{"compound": "HfO2–SrO glass (77 mol% HfO2, 23 mol% SrO)", "method": "ML-r2SCAN+rVV10", "remark": "a learned potential made the glass", "Young's modulus [GPa]": 117}
{"compound": "ZnO–Ga2O3–In2O3–SnO2 glass (54.7 mol% ZnO, 26 mol% Ga2O3, 7.3 mol% In2O3, 12 mol% SnO2)", "method": "ML-r2SCAN+rVV10", "remark": "a learned potential made the glass", "Young's modulus [GPa]": 106}
{"compound": "In2O3–SiO2–SnO2–Ta2O5 glass (70.4 mol% In2O3, 19.1 mol% SiO2, 7 mol% SnO2, 3.5 mol% Ta2O5)", "method": "ML-r2SCAN+rVV10", "remark": "a learned potential made the glass", "Young's modulus [GPa]": 104}
{"compound": "amorphous As78W22 oxide", "method": "ML-r2SCAN+rVV10", "remark": "a learned potential made the glass", "Young's modulus [GPa]": 41}
{"compound": "SiO2–CaO–SrO glass (60 mol% SiO2, 34 mol% CaO, 6 mol% SrO)", "method": "ML-r2SCAN+rVV10", "remark": "a learned potential made the glass", "Young's modulus [GPa]": 69}
{"compound": "Ga2O3–Ta2O5 glass (68 mol% Ga2O3, 32 mol% Ta2O5)", "method": "ML-r2SCAN+rVV10", "remark": "a learned potential made the glass", "Young's modulus [GPa]": 96}
{"compound": "Co79Zr13Sc8 glass (at.%)", "method": "ML-DFT-r2SCAN", "remark": "a learned potential made the glass; the modulus is about 15% above a fully relaxed glass's", "Young's modulus [GPa]": 128}
{"compound": "Ta21Zr20N59 glass (at.%)", "method": "ML-DFT-r2SCAN", "remark": "a learned potential made the glass; the modulus is about 15% above a fully relaxed glass's", "Young's modulus [GPa]": 174}
{"compound": "Ta88Sc7Sn5 glass (at.%)", "method": "ML-r2SCAN+rVV10", "remark": "a learned potential made the glass", "Young's modulus [GPa]": 127}
{"compound": "amorphous Si41B35Ni24 oxynitride with 50% N", "method": "ML-r2SCAN+rVV10", "remark": "a learned potential made the glass", "Young's modulus [GPa]": 111}
{"compound": "MgO–Nb2O5–SiO2 glass (54.8 mol% MgO, 27.4 mol% Nb2O5, 17.8 mol% SiO2)", "method": "ML-r2SCAN+rVV10", "remark": "a learned potential made the glass", "Young's modulus [GPa]": 94}
{"compound": "PbO–ZrO2–GeO2 glass (40 mol% PbO, 34 mol% ZrO2, 26 mol% GeO2)", "method": "ML-r2SCAN+rVV10", "remark": "a learned potential made the glass", "Young's modulus [GPa]": 55}